## tetragonal PtS(100)/orthorhombic AlInN2(010) [wurtzite (10-10)] heterointerface, lattice match 3
ML-r2SCAN+rVV10 with HSE06 band edges results
hole barrier from PtS into AlInN2: 1.09 eV